Machine-learning estimates (not first-principles results)

According to ML-r2SCAN+rVV10 with HSE06 band edges, a fcc Al (110)/orthorhombic SrBi2Ta2O9 (100) stack, fit 2 (remark: this method failed a lab check) has a Schottky barrier height for electrons of 0.52 eV.

According to ML-r²SCAN, Sr2GaAsN4 (P6_1) has a directionally averaged lattice thermal conductivity κ_l at 300 K for a monoisotopic composition (Peierls–Boltzmann equation, r2SCAN) of 2.44 W m⁻¹ K⁻¹.

According to ML-r2SCANh, Ca2Ti6O11N2 (C2/m) has a static k value of 38.3.

According to ML-r2SCAN and r2SCAN+rVV10, AlCd4InTe7 (P21) has a static k value of 10.5.

According to ML-r²SCAN, Ba6Zn6In2BPt (P4/mmm) has a modulus of rigidity (G) of 16.3 GPa.

At the ML-r2SCAN+rVV10 level, the (221) surface of BaCu4P2 (Cmmm) shows a WF of 3.62 eV.

At the ML-r2SCAN+rVV10 level, rhombohedral B6As (10-11)/cubic BAs (110) (remark: this method failed a lab check) shows a work of separation per unit area of 2.73 J/m2.

According to ML-r2SCAN+rVV10, SrZn2SnSe4 (strontium zinc tin selenide) (Ama2) has a directionally averaged lattice thermal conductivity κ_l at 300 K for a monoisotopic composition (Peierls–Boltzmann equation, r2SCAN) of 1.03 W m⁻¹ K⁻¹.

According to ML-r2SCAN with HSE06 band edges, a VPd2 contact on GaN (0001) (remark: this method failed a lab check) has a Schottky barrier height for electrons of 1.00 eV.

According to ML-r2SCAN+rVV10, the Zn (10-10)/monolayer BiOCl junction has a work of separation without relaxation of 0.27 J/m2.

According to ML-r²SCAN, Ba3Ga3Sn intermetallic (Imm2) has a plasma frequency of 2.11 eV.

At the ML-r2SCAN+U and HSE06 level, Ca2TiMnF12 (calcium titanium manganese fluoride) (P2) shows a static k value of 6.8.